Q: What does ML-r2SCAN give for AgGaSiSe4 (space group I-4)?
A: The shear modulus G is 19.3 GPa.

Q: What does ML-r2SCANh give for Ga₂₄MoB₇N₃₂ (space group P1, #1)?
A: The ε(0) is 10.9.